cesium niobium indium carbide Cs$_3$Nb$_{12}$In$_3$C$_{23}$ (I4/mmm, #139); ML-r2SCAN; resistivity–mean free path product along the worst axis 248 ×10⁻¹⁶ Ω m²